| formula | space group | functional | remark | result |
|---|---|---|---|---|
| La3S4/GaN(0001) | - | ML-r²SCAN | - | γ_int 1.47 J m⁻² |
| a-In2O3-SnO2-MgO (22.2 mol% SnO2 and 19 mol% MgO, balance In2O3) | - | ML-r²SCAN | a learned potential made the glass | zero-frequency dielectric constant 15.4 |
| Ni2BaAs2(1 0 0) surface | P4/nmm | ML-RPBE | - | energy of nitrogen adsorption with the revised Perdew–Burke–Ernzerhof (RPBE) functional 0.52 eV |
| Na(110) on MoO2(100) (tugarinovite structure) | - | ML-r2SCAN+rVV10 | this method failed a lab check | work of separation (WoS) 1.42 J m⁻² |